Estimated by a model fitted to DFT

ML-estimated HSE06 gives the nearest-neighbour pair of Se occupying one O site and substitutional B on the Hf site in monoclinic HfO2 in P21/c a charge-neutral pair binding energy of 3.05 eV.

surrogate HSE06 predicts that Fe on Ga's site next to interstitial K in beta-Ga2O3 in C2/m has a E_B (neutral) of 1.09 eV.

ML-estimated HSE06 predicts that a complex of a La_Zr substitution and an extra, interstitial O atom in HfZrO4 in Pc (an ordered alloy) has a binding energy (positive if they attract) (La_Zr(-1) + O_i(0) → La_Zr–O_i(-1)) of 0.46 eV.

surrogate HSE06 gives Ca in place of one Y atom paired with Cl at an O site in cubic Y2O3 in Ia-3 an equilibrium binding energy at the conduction band's bottom of 0.11 eV.

ML-predicted HSE06 predicts that F substituting for O next to a La atom occupying an Al site in θ-Al2O3 has a defect-pair binding energy for F_O(-1) + La_Al(0) → F_O–La_Al(-1) of 1.47 eV.

surrogate HSE06 predicts that an Au_C substitution next to interstitial Cr in 3C-SiC has a binding energy (positive if they attract) (Au_C(-1) + Cr_i(+1) → Au_C–Cr_i(0)) of 2.81 eV.

estimated HSE06 predicts that a nearest-neighbor pair of a Zn atom occupying a Ga site and Cd at a Ga site in wurtzite GaN in P63mc has a defect-pair binding energy for Cd_Ga(+1) + Zn_Ga(0) → Cd_Ga–Zn_Ga(+1) of 0.43 eV.

estimated HSE06 predicts that a complex of Ge at a Si site and Y replacing a Si atom in low quartz (SiO2) has a binding energy of the complex formed via Ge_Si(0) + Y_Si(0) → Ge_Si–Y_Si(0) of 0.16 eV.

estimated HSE06 predicts that interstitial Co next to interstitial Li in silicon has a binding energy (positive if they attract) (Co_i(0) + Li_i(+1) + e⁻ → Co_i–Li_i(0)) of 0.27 eV.